amorphous Y57Ti29Si14 oxynitride with 12% N was studied in ML-r2SCAN+rVV10 (remark: a learned potential made the glass), where its modulus of elasticity equals 115 GPa.

magnesium-silicon-boron glass (74 at.% Mg, 15 at.% Si and 11 at.% B) was studied in ML-DFT (r2SCAN) (remark: a learned potential made the glass; the modulus is about 15% above a fully relaxed glass's), where its modulus of elasticity equals 49.3 GPa.

Within ML-r2SCAN+rVV10, La₂₈.₈Ga₁₁.₂O₆₀ glass (remark: a learned potential made the glass) is found to have a modulus of elasticity of 81 GPa.

tin-arsenic glass (65 at.% Sn and 35 at.% As) was studied in ML-r2SCAN+rVV10 (remark: a learned potential made the glass), where its modulus of elasticity equals 42.2 GPa.

Si₂₃.₁Hf₁₄.₂O₃₈.₉N₂₃.₈ glass was studied in ML-r2SCAN+rVV10 (remark: a learned potential made the glass), where its modulus of elasticity equals 135 GPa.

Ge₂₀.₃Si₉.₈Zn₄.₉O₆₅ glass was studied in ML-r2SCAN+rVV10 (remark: a learned potential made the glass), where its modulus of elasticity equals 51.8 GPa.

Hf₃₁.₆Zr₃.₉O₅₁.₆N₁₂.₉ glass was studied in ML-r2SCAN+rVV10 (remark: a learned potential made the glass), where its modulus of elasticity equals 158 GPa.

amorphous Co72B18W10 was studied in ML-DFT (r2SCAN) (remark: a learned potential made the glass; the modulus is about 15% above a fully relaxed glass's), where its modulus of elasticity equals 189 GPa.

Ca₂₄.₇Ta₁₄.₅O₆₀.₉ glass was studied in ML-r2SCAN+rVV10 (remark: a learned potential made the glass), where its modulus of elasticity equals 79 GPa.

Within ML-DFT (r2SCAN), amorphous Co70B24W6 (remark: a learned potential made the glass; the modulus is about 15% above a fully relaxed glass's) is found to have a modulus of elasticity of 198 GPa.

Ta₁₄.₈Zr₉.₃Y₈.₁O₆₇.₈ glass was studied in ML-r2SCAN+rVV10 (remark: a learned potential made the glass), where its modulus of elasticity equals 112 GPa.

Within ML-DFT (r2SCAN), zirconium-titanium glass (79 at.% Zr and 21 at.% Ti) (remark: a learned potential made the glass; the modulus is about 15% above a fully relaxed glass's) is found to have a modulus of elasticity of 65 GPa.

Sc₉W glass was studied in ML-DFT (r2SCAN) (remark: a learned potential made the glass; the modulus is about 15% above a fully relaxed glass's), where its modulus of elasticity equals 52.5 GPa.

Si₁₆.₂Al₁₂.₉La₇.₇O₆₃.₂ glass was studied in ML-r2SCAN+rVV10 (remark: a learned potential made the glass), where its modulus of elasticity equals 84 GPa.

Sn₂₃Ge₅.₃Ga₃.₃W₁.₇O₆₆.₇ glass was studied in ML-r2SCAN+rVV10 (remark: a learned potential made the glass), where its modulus of elasticity equals 112 GPa.

Sn₂₁Ga₁₀.₇Zn₅.₂O₆₃.₂ glass was studied in ML-r2SCAN+rVV10 (remark: a learned potential made the glass), where its modulus of elasticity equals 126 GPa.